Surrogate-model predictions

With ML-estimated r²SCAN+rVV10, we obtain for Rb₂CaH₄ (001)/trigonal SiO₂ (101̄1) a work of separation of 0.79 J/m².
Calculations on Ni₂B (101)/Ta₂Se (001) with ML-estimated r²SCAN+rVV10 yield a work of separation of 1.3 J/m².
Calculations on Al (001) on top of NbN (001) with ML-estimated r²SCAN+rVV10 (remark: this method has passed no lab check, and failed one on pairs that react) yield a work of separation of 1.69 J/m².
With ML-estimated r²SCAN+rVV10, we obtain for NbGa₃ (112)/WO₃ (001) (remark: this method failed a lab check: work of separation) a work of separation of 1.31 J/m².
With ML-estimated r²SCAN+rVV10, we obtain for Pm-3n Mo3Ge(111) on R-3m Bi(0001) a work of separation of 2.23 J/m².
Calculations on NbRu (110)/NiGe (011) with ML-estimated r²SCAN+rVV10 yield a work of separation of 3.65 J/m².
Calculations on Y₂BiO₂ (001)/Ti₂GaN (101̄1) with ML-estimated r²SCAN+rVV10 yield a work of separation of 2.01 J/m².
Calculations on cubic TaN (100)/LiPd (0001) with ML-estimated r²SCAN+rVV10 yield a work of separation of 2.77 J/m².
With ML-estimated r²SCAN+rVV10, we obtain for Os(0001) on Ta2O5(111) (B-type pentoxide structure) (remark: this method failed a lab check: a work of adhesion's change between two substrates) a work of separation of 1.53 J/m².
Calculations on Y (0001) on top of N-terminated MoN (112̄0) with ML-estimated r²SCAN+rVV10 (remark: this method has passed no lab check, and failed one on pairs that react) yield a work of separation of 3.65 J/m².
Calculations on Fm-3m ThP(100) on Pbca ZnSb(010) with ML-estimated r²SCAN+rVV10 (remark: this method failed a lab check: work of separation) yield a work of separation of 0.98 J/m².
Calculations on Immm Sr2PdO3(001) on Cmcm AgCuS(100) with ML-estimated r²SCAN+rVV10 yield a work of separation of 0.51 J/m².
With ML-estimated r²SCAN+rVV10, we obtain for I4/mmm Sr2TiO4(110) on P63/mmc LiO(0001) a work of separation of 0.93 J/m².
Calculations on Cmmm BiTi8O7(010) on I4/mcm CuAl2(101) with ML-estimated r²SCAN+rVV10 yield a work of separation of 1.53 J/m².
Calculations on Ti (101̄1)/MoP₂ (010) with ML-estimated r²SCAN+rVV10 yield a work of separation of 4.69 J/m².
With ML-estimated r²SCAN+rVV10, we obtain for I4/mcm W5Si3(110) on Cmcm CaSO4(001) (remark: this method failed a lab check: work of separation) a work of separation of 0.69 J/m².